Machine-learning estimates, not calculations

Crystal & Theory & Remark & Work of separation [J/m²] \\
\hline
Mg(0001) (P6$_{3}$/mmc) on NiTe$_{2}$(0001) (P$\bar{3}$m1) & surrogate r2SCAN+rVV10 & - & 1.01 \\
HfC(100) (Fm$\bar{3}$m) on Na$_{3}$OCl(100) (Pm$\bar{3}$m) & surrogate r2SCAN+rVV10 & this method failed a lab check: work of separation & 1.88 \\
LaPt$_{2}$(100) (Fd$\bar{3}$m) on Ta$_{2}$Ni(211) (I4/mcm) & surrogate r2SCAN+rVV10 & - & 3.71 \\
P63/mmc MnBi(10-10) on Pm-3m Sr3SnO(110) & surrogate r2SCAN+rVV10 & - & 0.9 \\
R-3 La4Ti3O12(0001) on P63/mmc Na3Sb(10-10) & surrogate r2SCAN+rVV10 & - & 1.18 \\
Mo$_{2}$N(001) (I4$_{1}$/amd) on KLaS$_{2}$(10$\bar{1}$1) (R$\bar{3}$m) & surrogate r2SCAN+rVV10 & this method failed a lab check: work of separation & 1.08 \\
RbHoS$_{2}$(0001) (R$\bar{3}$m) on BeTe(111)A (F$\bar{4}$3m) & surrogate r2SCAN+rVV10 & - & 0.26 \\
Co$_{2}$MnGa(100) (Fm$\bar{3}$m) on CuBS$_{2}$(101) (I$\bar{4}$2d) & surrogate r2SCAN+rVV10 & this method failed a lab check: work of separation & 2.33 \\
Sr(10$\bar{1}$0) (P6$_{3}$/mmc) on CaTiSiO$_{5}$(100) (P2$_{1}$/c) & surrogate r2SCAN+rVV10 & this method failed a lab check: work of separation & 1.06 \\
Fe$_{3}$Al$_{2}$Si$_{4}$(010) (Cmcm) on Hf$_{3}$Si$_{2}$(110) (P4/mbm) & surrogate r2SCAN+rVV10 & - & 4.65 \\
Na$_{2}$Se(111) (Fm$\bar{3}$m) on K$_{2}$Se(111) (Fm$\bar{3}$m) & surrogate r2SCAN+rVV10 & - & 0.27 \\
Hf$_{2}$Te(001) (C2/m) on Hf$_{5}$Si$_{3}$(10$\bar{1}$0) (P6$_{3}$/mcm) & surrogate r2SCAN+rVV10 & - & 2.47 \\